A fitted model's guesses for possibly hypothetical materials (not first-principles results).

Within an ML model of the study of adsorption in HSE06+D4 (starting from r2SCAN's structures), the (114) surface of Rh2ZrSn in I4/mmm is found to have a S* adsorption energy ΔE_ads (hybrid DFT, HSE06+D4) of -2.26 eV.